Compound  Symmetry  Theory  Remark  κ_ph,min [W m-1 K-1]
TiPtGa2  P4/mmm  ML-r2SCAN  probably metallic, and in good metals electrons carry most of the heat  0.87